Crystal	Symmetry	System	Method	Surface energy [J/m²]
Be4MnS5(010) slab	Cm, No. 8	-	ML-r2SCAN	0.63
Sr2LaOsO6(10-1) slab	P21/c, No. 14	-	ML-r2SCAN	1.13
Cu9PdAs2S12	I-42m	(112) surface	ML-r2SCAN	0.45
In5As3S3(22-1) slab	Cm, No. 8	-	ML-r2SCAN+rVV10	0.66
Cs3Bi5O9(2-1-13) slab	P31m, No. 157	-	ML-r2SCAN	0.24
Rb2Li2ThS4	Pnnm	(210) surface	ML-r2SCAN	0.40
LaZrGaCo2Ge	P4/mmm	(100) surface	ML-r2SCAN	1.47
CaZr3N4(0001) slab	P63/mmc, No. 194	-	ML-r2SCAN	1.64
CsIr4PtAl2Ge(111) slab	P4/nmm, No. 129	-	ML-r2SCAN+rVV10	1.31
PtTe7S32(101) slab	P1, No. 1	-	ML-r2SCAN+rVV10	0.17
LiLaCl4(101) slab	I41/a, No. 88	-	ML-r2SCAN+rVV10	0.37
Pr5I2Br3O5	P212121	(001) surface	ML-r2SCAN+rVV10	0.26
Ga2Rh3(010) slab	Cmce, No. 64	-	ML-r2SCAN	1.76
La8RhZn2	C2/m	(112) surface	ML-r2SCAN	0.78
La5Ag2Zn	I4/mcm	(110) surface	ML-r2SCAN	0.84
Rb3AgO2Br2(114) slab	Immm, No. 71	-	ML-r2SCAN	0.22